# Approximate values from a learned model for materials that may not exist (not calculations)

At the ML-r2SCAN level, Pb3O4 (space group P21/c) shows an electronic part of the relative permittivity (ε_el) of 6.00.
At the ML-r2SCAN level, amorphous Zn58Al35B7 oxide (remark: a learned potential made the glass) shows a static relative permittivity of 10.1.
At the ML-r²SCAN+D3 level, amorphous Sb14As13Ge14S47Te12 (remark: a learned potential made the glass) shows an E_form of -0.15 eV atom⁻¹.
At the ML-r²SCAN with HSE06's shift level, amorphous Sn22.1Ge6.3Zn3.9Al2.8O64.9 (remark: a learned potential made the glass; this method failed a lab check) shows an estimated Tauc gap energy E_T of 2.52 eV.
At the ML-HSEsol level, CuGeAsTe (space group Pca21) shows a static ε_r of 15.4.
At the ML-r²SCAN+rVV10 with HSE06 band edges level, the 6H SiC(0001)A/tetragonal CuInS2(101) heterojunction shows a valence band offset ΔE_v (positive if lower in CuInS2) of -0.79 eV.
At the ML-HSE06+SOC level, a ZnTe/Zn0.5Cd0.3125Mg0.1875Te heterostructure on GaAs0.25Sb0.75(110) (remark: this method failed a lab check) shows a valence band offset ΔE_v (positive if lower in Zn0.5Cd0.3125Mg0.1875Te) of -0.01 eV.
According to ML-r²SCAN+U, Fe7In(PO4)8 (space group P1) has an estimated E_g of 3.19 eV.
According to ML-r²SCAN+rVV10 with HSE06 band edges, the cubic GaAs(110)/rhombohedral KLuS2(10-14) heterojunction has a valence band offset ΔE_v (positive if lower in KLuS2) of 1.32 eV.
According to ML-r²SCAN+rVV10, C2H12ClCsNa2O8P2 (space group P21/m) has a hole effective mass of 15.1 m₀.
According to ML-r²SCAN+U+rVV10, AlTiSe3 (space group P21/m) has a formation enthalpy of -1.11 eV atom⁻¹.
According to ML-r2SCAN, Cu5Au2Al2 (space group C2/m) has a ħω_p of 6.84 eV.
At the ML-r²SCAN+rVV10 level, TiSi2(021) (Cmcm)/cubic ZnTe(110) (remark: this method failed a lab check) shows a work of separation W_sep of 0.73 J m-2.
At the ML-r²SCAN+U level, C10H10ClNO (space group P21) shows a formation enthalpy of -0.16 eV atom⁻¹.
According to ML-r²SCAN with HSE06 band edges, an arsenic atom occupying a sulfur lattice site in Cu2CdGeSe2S2 (space group C2) (remark: further charges may be stable) has a transition level ε(-/0) measured from the VBM of 0.51 eV.
According to ML-r2SCAN, a (203) slab of Sc6Sb2Te (space group C2/m) has a work function φ of 3.42 eV.
At the ML-DD-RSH-CAM level, a hydrogen interstitial defect in ZnMo2O7 (space group P21) (remark: further charges may be stable) shows a transition level ε(-/0) measured from the VBM of 6.28 eV.
At the ML-HSE06 level, a nitrogen atom occupying an oxygen lattice site in La3YO6 (space group Ia-3) (remark: further charges may be stable) shows a transition level ε(-/0) measured from the VBM of 2.22 eV.
At the ML-r²SCAN+rVV10 with HSE06 band edges level, the NaCl-type TmN(100)/cubic ZnS(110) heterojunction (remark: 4f levels left out) shows a valence band offset ΔE_v (positive if lower in ZnS) of 1.05 eV.
According to ML-r²SCAN+D3, amorphous germanium-silicon-arsenic-selenium (17 at.% Ge, 8 at.% Si, 12 at.% As and 63 at.% Se) (remark: a learned potential made the glass) has an E_form of -0.18 eV atom⁻¹.
At the ML model of a learned potential level, amorphous Ta49Si40Y11 oxide shows a mass density (ρ) of 4.98 g cm⁻³.
According to ML-r2SCAN, a (100) slab of Li2ZnF4 (space group P4122) has an ionization energy of 7.61 eV.
At the ML-r²SCAN+rVV10 level, Cmcm YSi(001) on R-3m La2GeI2(0001) (remark: this method failed a lab check) shows a work of separation W_sep of 0.52 J m-2.
According to ML-r²SCAN+rVV10, CuZnTaTe4 (space group I222) has a κ_L (avg., isotopically pure, 300 K, r2SCAN-BTE) of 2.77 W/m·K.